ML-r²SCAN+rVV10 gives amorphous (Nb2O5)0.379(ZrO2)0.621 (remark: a learned potential made the glass) a per-atom formation energy of -3.19 eV atom⁻¹.

ML-r²SCAN+rVV10 gives amorphous Nb80Ge20 oxynitride with 13% N (remark: a learned potential made the glass) a per-atom formation energy of -2.45 eV atom⁻¹.